Approximate values from a learned model for materials that may not exist.

Ga0.5In0.5P/Ge0.15625Si0.84375 heterojunction, strained to Si0.5Ge0.5 (001); ML-HSE06 + spin-orbit coupling (remark: this method failed a lab check); CBO (second layer − the first layer) -0.54 eV